Formula & Functional & Remark & Hole barrier from the first layer into the second [eV] \\
\hline
Y0.5Bi0.5Ga0.25Lu0.75O3/AgTa0.25Nb0.75O3 on BaSn0.5Ge0.5O3(001) & an ML model of a dielectric-dependent hybrid with spin–orbit coupling & this method failed a lab check & 0.39 \\